Crystal  Functional  Remark  n-type Schottky barrier height [eV]
body-centered cubic tungsten (100) deposited on orthorhombic SrCaSi (001), fit 3  ML-r2SCAN+rVV10 with HSE06 band edges  this method failed a lab check  0.34
cubic iron (111) deposited on trigonal magnesium bromide (0001)  ML-r2SCAN+rVV10 with HSE06 band edges  this method failed a lab check  0.59
cubic iron (110) deposited on t-ZrO2 (001)  ML-r2SCAN+rVV10 with HSE06 band edges  this method failed a lab check  1.20
face-centered cubic palladium (100) deposited on sillenite-type Bi12GeO20 (110)  ML-r2SCAN+rVV10 with HSE06 band edges  this method failed a lab check  1.52